* Ga₃Bi₅O₁₂ (I4̄3m): ML-DFT (r2SCAN) average phonon wavenumber 307 1/cm
* VMnP (P4/nmm): ML-DFT (r2SCAN) average phonon wavenumber 262 1/cm
* VRhAs (Cmmm): ML-DFT (r2SCAN) average phonon wavenumber 187 1/cm
* Y₂Ag₂Te₃S (Cm): ML-DFT (r2SCAN) average phonon wavenumber 114 1/cm
* C₃H₆LiO₇V (P1̄): ML-r²SCAN+rVV10 average phonon wavenumber 940 1/cm
* Sr₃CaMn₂Ge₂S₁₂ (P2₁/c): ML-r²SCAN+U average phonon wavenumber 201 1/cm
* Ba₃MoO₅ (I4/mcm): ML-DFT (r2SCAN) average phonon wavenumber 244 1/cm
* Ca2Y6MgSc3Sn3Pb (P-1): ML-DFT (r2SCAN) average phonon wavenumber 130 1/cm